Estimated by a model fitted to DFT

Ti2O3(01-12) on a PrHg(110) substrate was studied in surrogate r²SCAN+rVV10, where its W_sep equals 1.53 J m⁻². TaAs2(20-1) on a Zr3Al3C5(0001) substrate was studied in surrogate r²SCAN+rVV10, where its W_sep equals 2.47 J m⁻². Fm-3m Al(100) on Pbam Ru5Si3(110) was studied in surrogate r²SCAN+rVV10, where its W_sep equals 4.13 J m⁻². Ca3SnO(100) on a TeO3(10-11) substrate was studied in surrogate r²SCAN+rVV10, where its W_sep equals 3.99 J m⁻². Hf3Ge(100) on a NbRh3(100) substrate was studied in surrogate r²SCAN+rVV10, where its W_sep equals 4.97 J m⁻². Pm-3m HoTl(110) on I4/mcm Cr5B3(101) was studied in surrogate r²SCAN+rVV10, where its W_sep equals 3.56 J m⁻². AlB2-type YSi2(11-20) on a W5Si3(100) substrate was studied in surrogate r²SCAN+rVV10, where its W_sep equals 2.22 J m⁻². Within surrogate r²SCAN+rVV10, P213 FeSi(110) on Pm-3m RbCaF3(110) is found to have a W_sep of 0.85 J m⁻². Ir(110) on a V3Sb(100) substrate was studied in surrogate r²SCAN+rVV10, where its W_sep equals 5.63 J m⁻². I4/mcm CuAl2(211) on P-4m2 InGaAs2(100) [zincblende (110)] was studied in surrogate r²SCAN+rVV10 (remark: this method failed a lab check: work of separation), where its W_sep equals 1.22 J m⁻². BiFeO3(11-20) on a Sr2Ta2O7(010) substrate was studied in surrogate r²SCAN+rVV10, where its W_sep equals 1.14 J m⁻². Al(111) on a NbIr(101) substrate was studied in surrogate r²SCAN+rVV10, where its W_sep equals 4.22 J m⁻². ScB2(10-11) on an AlSb(110) substrate was studied in surrogate r²SCAN+rVV10 (remark: this method failed a lab check: work of separation), where its W_sep equals 1.67 J m⁻². GaP(111)A on a ZrMo2O8(20-1) substrate was studied in surrogate r²SCAN+rVV10, where its W_sep equals 1.07 J m⁻². Within surrogate r²SCAN+rVV10, Fm-3m ErSb(100) on P63/mmc Hf(10-10) is found to have a W_sep of 2.22 J m⁻². Within surrogate r²SCAN+rVV10, TbAs(100) on a LaB6(111) substrate is found to have a W_sep of 1.08 J m⁻². 4H SiC(0001)A on a tetragonal HfO2(101) substrate was studied in surrogate r²SCAN+rVV10, where its W_sep equals 2.35 J m⁻². Within surrogate r²SCAN+rVV10, Ac(111) on an OsSi(100) substrate (remark: this method failed a lab check: work of separation) is found to have a W_sep of 3.53 J m⁻². Fm-3m Rb2Se(110) on Fm-3m CdF2(110) was studied in surrogate r²SCAN+rVV10, where its W_sep equals 1.05 J m⁻². Within surrogate r²SCAN+rVV10, Pm-3m NdHg(111) on C2/c Y2MoO6(110) (remark: this method failed a lab check: work of separation) is found to have a W_sep of 1.88 J m⁻². ThTe(111) on a NbSi2(10-10) substrate was studied in surrogate r²SCAN+rVV10, where its W_sep equals 2.97 J m⁻². Within surrogate r²SCAN+rVV10, SiTe2(10-10) on a PdTe(0001) substrate is found to have a W_sep of 1.32 J m⁻². Within surrogate r²SCAN+rVV10, Pd7Se2(10-1) on a Na4OI2(001) substrate (remark: this method failed a lab check: work of separation) is found to have a W_sep of 0.55 J m⁻². Mo3Al2C(100) on a VB2(10-12) substrate was studied in surrogate r²SCAN+rVV10, where its W_sep equals 4.95 J m⁻².